ML-r²SCAN predicts that VNi3 on AlSb(110) has an interface energy of 0.62 J/m².